Na$_2$Bi$_2$ZrTi$_3$O$_{12}$ (No. 75) by ML-r²SCAN -> ε$_{inf}$ 5.10
EuAtBr (Pnma) by ML-r²SCAN -> ion-clamped dielectric constant (r²SCAN) 4.77
BaCa2GeS4 (P3m1) by ML-r²SCAN -> ion-clamped dielectric constant (r²SCAN) 5.72
Ba3Si2B6O16 (P2/c) by ML-r²SCAN -> ion-clamped dielectric constant (r²SCAN) 2.91
Be$_7$P$_3$ON$_9$ (No. 25) by ML-r²SCAN -> ion-clamped dielectric constant (r²SCAN) 4.19
K$_3$NaZr$_2$O$_6$ (No. 12) by ML-r2SCAN and HSE06 -> ε$_{inf}$ 3.24
Al2In2Sb3P (P63/mmc) by ML-r²SCAN -> ε$_{inf}$ 12.0
Sr$_3$(PO$_4$)$_2$·2H$_2$O (No. 15) by ML-HSE06 -> ε$_{inf}$ 2.57